Output of a DFT surrogate for materials that may not exist (not simulated directly):

CaGeP2 [Cmm2]
functional: ML-r²SCAN
average electron effective mass: 0.37 m_e

Tm(HPO3)(H2PO2)·2H2O [P2_12_12_1]
functional: ML-r²SCAN+rVV10
average electron effective mass: 2.33 m_e

bilayer of Zr5P2S4
functional: ML-r²SCAN+rVV10
remark: this method failed a lab check
ideal work of separation: 0.374 J/m2

As2O5 (arsenic anhydride) [P4/n], (111) face
functional: ML-r²SCAN
E_vac − E_VBM: 8.58 eV

(100) Co5Ni3 surface [Pm-3m]
functional: ML-r²SCAN
surface energy σ: 2.58 J/m2

Zn4RhIrGe2 [P-6m2]
functional: ML-r²SCAN
ΔEf: -0.29 eV atom⁻¹

ordered CuAlTe0.5S1.5 [C2], substitutional chromium impurity at the copper site
functional: ML-r²SCAN with HSE06 band edges
remark: further charges may be stable
donor level (1+/0) above Ev: 0.94 eV

Ag2AuGaI6 [C2/m]
functional: ML-r²SCAN
hole mass: 1.26 m_e

Ba0.5Sr0.5Sn0.25Ge0.75O3/Ba0.5Pb0.5Sn0.25Ti0.75O3 heterostructure, (001) orientation, at the in-plane lattice constant of SrTiO3
functional: an ML model of a dielectric-dependent hybrid with spin–orbit coupling
remark: this method failed a lab check
barrier height for holes going from Ba0.5Sr0.5Sn0.25Ge0.75O3 to Ba0.5Pb0.5Sn0.25Ti0.75O3: -0.71 eV

Na3Nb3MoO12 [R-3]
functional: ML-r²SCAN
hole mass: 6.4 m_e

In0.625Al0.1875Ga0.1875As/GaSb heterostructure, (001) orientation, at the in-plane lattice constant of InP
functional: ML-HSE06 with spin–orbit coupling
remark: this method failed a lab check
barrier height for electrons going from In0.625Al0.1875Ga0.1875As to GaSb: 0.75 eV

Cs5BaMg6Fe6Bi12 [Pmmm]
functional: ML-r²SCAN
G-modulus: 12.7 GPa

B43Bi8Fe25Ni24 glass
functional: ML-r²SCAN
remark: a learned potential made the glass; the modulus is about 15% above a fully relaxed glass's
elastic modulus (E): 143 GPa

CaGeAs [P4mm]
functional: ML-r²SCAN+rVV10
predicted Eg: 0.00 eV

ordered CuAlSe1.5S0.5 [C2], substitutional oxygen impurity at the selenium site, in the growth that favours it most
functional: ML-r²SCAN with HSE06 band edges
remark: further charges may be stable
formation energy (EF = Eg/2): 1.72 eV

Y4Nb5Zn [P4/mmm]
functional: ML-r²SCAN
ΔEf: 0.09 eV atom⁻¹

Cs2NaCl3 [Cmcm], interstitial hydrogen atom
functional: an ML model of the study of a defect (r²SCAN, against HSE06's band edges)
remark: further charges may be stable
defect formation energy at mid-gap under the most favorable growth conditions: 1.93 eV

TlCd2InS4 [I-42m], cadmium-on-indium antisite, in the growth that favours it most
functional: ML-r²SCAN with HSE06 band edges
remark: further charges may be stable
formation energy (EF = Eg/2): 0.05 eV

C12H19NO3 [P1]
functional: ML-r²SCAN
remark: without LO-TO splitting
highest phonon wavenumber at q = 0 (without LO–TO splitting): 3149 cm⁻¹

Li2CaMnBr6 [Cm]
functional: ML-r²SCAN+U+rVV10
average electron effective mass: 4.8 m_e

Ga2O3 (gallium sesquioxide) [R-3c], substitutional tin impurity at the gallium site, in the growth that favours it most
functional: ML-r²SCAN with HSE06 band edges
remark: further charges may be stable
formation energy (EF = Eg/2): -0.29 eV

cubic NaCl(100) deposited on cubic KZnF3(110)
functional: ML-r²SCAN+rVV10
remark: this method failed a lab check
work of separation W_sep: 0.38 J/m2

Ba6Mg3Tl5Ga4Ru6 [Immm]
functional: ML-r²SCAN
ħω_p: 2.24 eV

Bi2Cu2O2TeSe [P4mm]
functional: ML-r²SCAN
remark: without LO-TO splitting
highest phonon wavenumber at q = 0 (without LO–TO splitting): 395 cm⁻¹